Estimates, from a fitted model

For each compound: ML-estimated Debye temperature [K]; ML-estimated Young modulus [GPa]
B₂CIr₂La: 353, 210
As₂Be: 417, 120
Al₉BaCu₂ [P6/mmm]: 414, 110
Al₃Eu: 345, 100
Cu2.9Ag0.1SbSe4: 235, 57
AlGaLa: 332, 120
LiHoBr4: 157, 24
As₂Er₂K₂Sb₂Si: 194, 48